Calculated results with some random noise added

At the approximate r2SCAN level, interstitial Ar atoms carrying total charge 0 in ZnO [P63mc] (wurtzite) shows a migration enthalpy (within the (0 0 1) plane) of 1.08 eV.
At the approximate r2SCAN level, mobile interstitial H with charge -1 in HfZrO4 [Pc] (ordered ferroelectric) shows a hopping barrier for long-range diffusion (along [0 0 1]) of 0.35 eV.
At the approximate HSE06 level, Br_i^-1 in GeO2 (α-quartz) shows a migration barrier (along [0 0 1]) of 0.02 eV.
At the approximate r2SCAN level, mobile interstitial Cl in the -1 charge state in La2O3 (hexagonal) (remark: In r2SCAN a form with the displaced host atom further from the guest, or the host further rearranged, lies up to 0.4 eV below the lowest compact form) shows a diffusion barrier (within the (0 0 1) plane) of 0.57 eV.
At the approximate r2SCAN level, Cl_O bound to a nearest-neighbour O vacancy carrying total charge +1 in Ga2O3 [C2/m] (β-phase) shows a migration energy (along [0 1 0]) of 3.81 eV.
At the approximate r2SCAN level, mobile interstitial Al [+1] in Cu2O [Pn-3m] (cuprite) (remark: The r2SCAN search in the smaller supercell gave a path whose top lies 0.6 eV above this path's highest saddle in that same cell; r2SCAN's barrier changed by +0.35 eV from the smaller supercell to the larger, so it may not be converged in the cell's size; In r2SCAN a form with the displaced host atom further from the guest, or the host further rearranged, lies up to 0.2 eV below the lowest compact form) shows a migration barrier (in all three dimensions) of 1.08 eV.
According to approximate r2SCAN, Fe_i(+2) in In2O3 (bixbyite, unpaired electrons: 4) has a migration barrier (in all three dimensions) of 0.43 eV.
At the approximate r2SCAN level, the +4 state of interstitial Hf in rhombohedral LaAlO3 (remark: In r2SCAN a form with the displaced host atom further from the guest, or the host further rearranged, lies up to 0.5 eV below the lowest compact form) shows an energy barrier for diffusion (excluding formation) (in all three dimensions) of 2.98 eV.
At the approximate r2SCAN level, Cr migration by the interstitial mechanism in Si3N4 [P63/m] (β-phase, charge +2, unpaired electrons: 4) shows a rate-limiting migration barrier (along [0 0 1]) of 0.42 eV.
At the approximate r2SCAN level, Zr-site Re with an adjacent Zr vacancy in ZrN [Fm-3m] (rock-salt) (remark: The lowest form has the vacancy as far from the guest as the definition allows, so they may repel, and be kept together only by the definition) shows a rate-limiting migration barrier (in all three dimensions) of 3.4 eV.
According to approximate r2SCAN, Mn migration by the vacancy mechanism in Cu [Fm-3m] (fcc, on Cu's site, paired with a vacancy of Cu) has a migration energy (in all three dimensions) of 0.69 eV.
At the approximate r2SCAN level, Ag migration by the interstitial mechanism in HfO2 [P21/c] (monoclinic, charge +1) shows a migration barrier (in all three dimensions) of 2.49 eV.